ML estimates for materials that may not exist (not first-principles results).

monoclinic TlIrNCl3 (C2/m, no. 12) / ML-r2SCAN+U and HSE06 / optical anisotropy Δn 0.347